Estimated by a model fitted to DFT

wurtzite AlN (P63mc), interstitial K in the first coordination shell of one Ti atom in place of a host Al atom by ML-predicted HSE06 (remark: shallow levels aren't counted) => thermodynamic charge transition level (+2/+1) from the valence band 2.86 eV
fluorite CeO₂, vanadium at an interstitial site neighboring lithium at an interstitial site by surrogate HSE (remark: shallow levels aren't counted) => transition level above valence band (+5/+4) 1.1 eV